| Compound | Method | Remark | Estimated Tauc band gap [eV] |
|---|---|---|---|
| SiO$_{2}$–B$_{2}$O$_{3}$–HfO$_{2}$ glass (63.9 mol% SiO$_{2}$, 18.3 mol% B$_{2}$O$_{3}$, 17.8 mol% HfO$_{2}$) | ML-r2SCAN with HSE06's shift | a learned potential made the glass; this method failed a lab check | 6.56 |
| TiO$_{2}$–Al$_{2}$O$_{3}$–ZrO$_{2}$–HfO$_{2}$ glass (47.1 mol% TiO$_{2}$, 14.9 mol% Al$_{2}$O$_{3}$, 20.7 mol% ZrO$_{2}$, 17.2 mol% HfO$_{2}$) | ML-r2SCAN with HSE06's shift | a learned potential made the glass; this method failed a lab check | 4.27 |
| Ga$_{2}$O$_{3}$–ZrO$_{2}$–WO$_{3}$–Ta$_{2}$O$_{5}$ glass (22.8 mol% Ga$_{2}$O$_{3}$, 41.8 mol% ZrO$_{2}$, 31.6 mol% WO$_{3}$, 3.8 mol% Ta$_{2}$O$_{5}$) | ML-r2SCAN with HSE06's shift | a learned potential made the glass; this method failed a lab check | 4.28 |
| Si$_{0.56}$In$_{0.33}$Mg$_{0.11}$O$_{0.67}$N$_{0.7}$ glass | ML-r2SCAN with HSE06's shift | a learned potential made the glass; this method failed a lab check | 3.26 |
| Y$_{2}$O$_{3}$–Ga$_{2}$O$_{3}$–HfO$_{2}$–SrO glass (46.9 mol% Y$_{2}$O$_{3}$, 30.1 mol% Ga$_{2}$O$_{3}$, 14.2 mol% HfO$_{2}$, 8.8 mol% SrO) | ML-r2SCAN with HSE06's shift | a learned potential made the glass; this method failed a lab check | 4.83 |
| Si$_{0.37}$Zr$_{0.32}$Hf$_{0.31}$O$_{1.15}$N$_{0.57}$ glass | ML-r2SCAN with HSE06's shift | a learned potential made the glass; this method failed a lab check | 3.78 |
| SiO$_{2}$–Al$_{2}$O$_{3}$–ZrO$_{2}$ glass (84.7 mol% SiO$_{2}$, 5.8 mol% Al$_{2}$O$_{3}$, 9.5 mol% ZrO$_{2}$) | ML-r2SCAN with HSE06's shift | a learned potential made the glass; this method failed a lab check | 6.02 |
| Sb$_{37}$P$_{43}$Te$_{20}$ glass (at.%) | ML-r2SCAN with HSE06's shift | a learned potential made the glass; this method failed a lab check | 0.38 |
| SiO$_{2}$–La$_{2}$O$_{3}$–CaO glass (71.4 mol% SiO$_{2}$, 19 mol% La$_{2}$O$_{3}$, 9.5 mol% CaO) | ML-r2SCAN with HSE06's shift | a learned potential made the glass; this method failed a lab check | 6.47 |
| Sb$_{25}$B$_{52}$Te$_{7}$Se$_{16}$ glass (at.%) | ML-r2SCAN with HSE06's shift | a learned potential made the glass; this method failed a lab check | 1.36 |
| SnO$_{2}$–In$_{2}$O$_{3}$–WO$_{3}$ glass (52.4 mol% SnO$_{2}$, 19 mol% In$_{2}$O$_{3}$, 28.6 mol% WO$_{3}$) | ML-r2SCAN with HSE06's shift | a learned potential made the glass; this method failed a lab check | 3.39 |
| Sn$_{10}$Ti$_{9}$Te$_{81}$ glass (at.%) | ML-r2SCAN with HSE06's shift | a learned potential made the glass; this method failed a lab check | 0.47 |
| Al$_{42}$Ga$_{26}$Se$_{32}$ glass (at.%) | ML-r2SCAN with HSE06's shift | a learned potential made the glass; this method failed a lab check | 1.53 |
| amorphous Ta45Zr26Y18Sc11 oxide | ML-r2SCAN with HSE06's shift | a learned potential made the glass; this method failed a lab check | 4.89 |
| Ca$_{26}$Ge$_{29}$As$_{21}$Se$_{24}$ glass (at.%) | ML-r2SCAN with HSE06's shift | a learned potential made the glass; this method failed a lab check | 1.43 |
| SnO$_{2}$–In$_{2}$O$_{3}$–WO$_{3}$ glass (62.4 mol% SnO$_{2}$, 27.4 mol% In$_{2}$O$_{3}$, 10.2 mol% WO$_{3}$) | ML-r2SCAN with HSE06's shift | a learned potential made the glass; this method failed a lab check | 2.69 |
| amorphous Zr63Ti32Bi5 oxide | ML-r2SCAN with HSE06's shift | a learned potential made the glass; this method failed a lab check | 4.23 |
| La$_{2}$O$_{3}$–Ta$_{2}$O$_{5}$–TiO$_{2}$–Bi$_{2}$O$_{3}$ glass (36.4 mol% La$_{2}$O$_{3}$, 20.7 mol% Ta$_{2}$O$_{5}$, 34.7 mol% TiO$_{2}$, 8.3 mol% Bi$_{2}$O$_{3}$) | ML-r2SCAN with HSE06's shift | a learned potential made the glass; this method failed a lab check | 4.35 |
| Al$_{2}$O$_{3}$–MgO–SiO$_{2}$ glass (55 mol% Al$_{2}$O$_{3}$, 35.7 mol% MgO, 9.3 mol% SiO$_{2}$) | ML-r2SCAN with HSE06's shift | a learned potential made the glass; this method failed a lab check | 5.30 |
| amorphous La47Si28Al25 oxide | ML-r2SCAN with HSE06's shift | a learned potential made the glass; this method failed a lab check | 6.06 |
| Al$_{0.9}$La$_{0.1}$O$_{0.98}$N$_{0.35}$ glass | ML-r2SCAN with HSE06's shift | a learned potential made the glass; this method failed a lab check | 4.94 |
| W$_{0.6}$Y$_{0.4}$O$_{1.96}$N$_{0.29}$ glass | ML-r2SCAN with HSE06's shift | a learned potential made the glass; this method failed a lab check | 3.83 |
| Ge$_{20}$Se$_{57}$S$_{23}$ glass (at.%) | ML-r2SCAN with HSE06's shift | a learned potential made the glass; this method failed a lab check | 1.90 |
| Si$_{0.63}$Ca$_{0.37}$O$_{1.19}$N$_{0.3}$ glass | ML-r2SCAN with HSE06's shift | a learned potential made the glass; this method failed a lab check | 5.58 |